# Estimates from a network trained on simulations for real and hypothetical materials

According to ML-r2SCAN meta-GGA, crystalline BeVC2/a-HfO2 (remark: a learned potential made the glass; this method failed a lab check) has an effective work function of 3.90 eV.
At the ML-r2SCAN meta-GGA level, crystalline Mo3Zn/a-ZrO2 (remark: a learned potential made the glass; this method failed a lab check) shows an effective work function of 3.96 eV.
At the ML-r2SCAN meta-GGA level, V3Zr on amorphous ZrO2 with 7 O/nm² between them (remark: a learned potential made the glass; this method failed a lab check) shows an effective work function of 3.71 eV.
At the ML-r2SCAN meta-GGA level, V3Si/a-ZrO2, interfacial oxygen 2 nm⁻² (remark: a learned potential made the glass; this method failed a lab check) shows an effective work function of 3.98 eV.
At the ML-r2SCAN meta-GGA level, BaOs on amorphous HfSiO4 with 4.5 O/nm² between them (remark: a learned potential made the glass; this method failed a lab check) shows an effective work function of 3.61 eV.
At the ML-r2SCAN meta-GGA level, Pt3W/a-ZrO2 (remark: a learned potential made the glass; this method failed a lab check) shows an effective work function of 4.72 eV.
According to ML-r2SCAN meta-GGA, Os3Ti/a-HfSiO4 (remark: a learned potential made the glass; this method failed a lab check) has an effective work function of 4.40 eV.
According to ML-r2SCAN meta-GGA, crystalline MoZrN2/a-HfSiO4 (remark: a learned potential made the glass; this method failed a lab check) has an effective work function of 3.83 eV.
According to ML-r2SCAN meta-GGA, CoAg/a-Al2O3 (remark: a learned potential made the glass; this method failed a lab check) has an effective work function of 4.15 eV.
At the ML-r2SCAN meta-GGA level, FeZn/a-Al2O3 (remark: a learned potential made the glass; this method failed a lab check) shows an effective work function of 3.82 eV.
According to ML-r2SCAN meta-GGA, NbSn on amorphous SiO2 (remark: a learned potential made the glass; this method failed a lab check) has an effective work function of 4.45 eV.
At the ML-r2SCAN meta-GGA level, Re3Lu on amorphous HfO2 with 4.5 O/nm² between them (remark: a learned potential made the glass; this method failed a lab check) shows an effective work function of 3.76 eV.
At the ML-r2SCAN meta-GGA level, crystalline Hf3WC4/a-HfO2, interfacial oxygen 7 nm⁻² (remark: a learned potential made the glass; this method failed a lab check) shows an effective work function of 3.81 eV.
At the ML-r2SCAN meta-GGA level, crystalline TiIrC2/a-Al2O3, interfacial oxygen 7 nm⁻² (remark: a learned potential made the glass; this method failed a lab check) shows an effective work function of 4.82 eV.
According to ML-r2SCAN meta-GGA, Ni3V/a-SiO2 (remark: a learned potential made the glass; this method failed a lab check) has an effective work function of 4.32 eV.
According to ML-r2SCAN meta-GGA, crystalline Ti3Hf on amorphous HfO2 (remark: a learned potential made the glass; this method failed a lab check) has an effective work function of 3.59 eV.